Predictions of a model fitted to DFT (not first-principles results)

With ML-r²SCAN+rVV10, we obtain for the (100) surface of CePt (Cmcm) a surface energy of 1.32 J/m².